Task: estimate the ML-DFT (r2SCAN) result for Y2C on BAs(110).
Answer: interface energy -1.07 J/m²

Q: What does ML-DFT (r2SCAN) give for the 3C-SiC (001)/MoP interface?
A: The interface energy is 1.88 J/m².

Q: What does ML-DFT (r2SCAN) give for the 3C-SiC (001)/HfSn interface?
A: The interface energy is 1.58 J/m².

Q: What does ML-DFT (r2SCAN) give for the GaP (110)/HfN interface?
A: The interface energy is 1.31 J/m².

Task: estimate the ML-DFT (r2SCAN) result for ScRh on CdSe(10-10).
Answer: interface energy -0.07 J/m²

Q: What does ML-DFT (r2SCAN) give for the CdSe (0001)/HfH2 interface?
A: The interface energy is 0.00 J/m².

Task: estimate the ML-DFT (r2SCAN) result for the H-terminated diamond (111)/HfN interface.
Answer: interface energy 0.25 J/m²

Task: estimate the ML-DFT (r2SCAN) result for the H-terminated diamond (001)/TiRu interface.
Answer: interface energy 2.94 J/m²

Q: What does ML-DFT (r2SCAN) give for the α-Ga2O3 (0001)/Pd3Pb interface?
A: The interface energy is 1.39 J/m².

Q: What does ML-DFT (r2SCAN) give for the Si (001)/Be2Fe interface, with P segregation?
A: The interface energy is 1.64 J/m².

Task: estimate the ML-DFT (r2SCAN) result for the SiGe (001)/NbN interface.
Answer: interface energy 0.62 J/m²

Task: estimate the ML-DFT (r2SCAN) result for Hf3Si2 on Ga2AsSb(110).
Answer: interface energy 0.80 J/m²

Task: estimate the ML-DFT (r2SCAN) result for the Si (111)/NbCrN interface, with Sn segregation.
Answer: interface energy 0.55 J/m²

Q: What does ML-DFT (r2SCAN) give for the ZnO (000-1)/MgGa2 interface?
A: The interface energy is -2.47 J/m².

Task: estimate the ML-DFT (r2SCAN) result for YB2 on AlGaN2(000-1).
Answer: interface energy 0.16 J/m²

Q: What does ML-DFT (r2SCAN) give for the Si (111)/Zr2Rh interface, with Zr segregation?
A: The interface energy is -0.65 J/m².

Task: estimate the ML-DFT (r2SCAN) result for the 4H-SiC (000-1)/Ti3Pd5 interface.
Answer: interface energy 1.48 J/m²

Q: What does ML-DFT (r2SCAN) give for the c-BN (001)/Ti3Pt interface?
A: The interface energy is 2.22 J/m².

Q: What does ML-DFT (r2SCAN) give for the diamond (110)/Zr3Au interface?
A: The interface energy is 2.91 J/m².

Task: estimate the ML-DFT (r2SCAN) result for the 6H-SiC (0001)/GdSi2 interface.
Answer: interface energy 1.52 J/m²

Q: What does ML-DFT (r2SCAN) give for TaSn2 on InAlAs2(110)?
A: The interface energy is 0.88 J/m².

Task: estimate the ML-DFT (r2SCAN) result for the AlGaN2 (0001)/Zr3Si2 interface.
Answer: interface energy 0.16 J/m²

Task: estimate the ML-DFT (r2SCAN) result for the BAs (001)/V3Pt interface.
Answer: interface energy 1.31 J/m²

Q: What does ML-DFT (r2SCAN) give for PdSn4 on Si(001)?
A: The interface energy is 0.70 J/m².

Task: estimate the ML-DFT (r2SCAN) result for the Cd2SeTe (001)/IrGa interface.
Answer: interface energy 0.72 J/m²

Q: What does ML-DFT (r2SCAN) give for Ti3Pt5 on Si(001)?
A: The interface energy is 0.46 J/m².

Q: What does ML-DFT (r2SCAN) give for the H-terminated diamond (110)/In interface?
A: The interface energy is -0.62 J/m².

Task: estimate the ML-DFT (r2SCAN) result for the ZnSe (110)/ScCo interface.
Answer: interface energy -0.36 J/m²

Task: estimate the ML-DFT (r2SCAN) result for Fe3Si on 3C-SiC(110).
Answer: interface energy 3.09 J/m²

Task: estimate the ML-DFT (r2SCAN) result for the AlAs (001)/Pd2Ge interface.
Answer: interface energy 0.86 J/m²

Q: What does ML-DFT (r2SCAN) give for Pd2Ga on c-BN(001)?
A: The interface energy is 4.94 J/m².

Task: estimate the ML-DFT (r2SCAN) result for the Ge (111)/TiPt8 interface.
Answer: interface energy -0.43 J/m²